Surrogate-model predictions

ML-predicted HSE06 hybrid DFT predicts that C on Hf's site next to Ni on Hf's site in monoclinic HfO2 (P21/c) has a binding energy of the complex (C_{Hf}[0] + Ni_{Hf}[0] -> (C_{Hf}–Ni_{Hf})[0], positive if bound) of 0.97 eV.